Estimates for ideal, clean interfaces

## film of cubic HfO2 (111) on rhombohedral Ge4As2Te7 (0001)
surrogate r2SCAN+rVV10 results
interfacial work of separation: 0.29 J m-2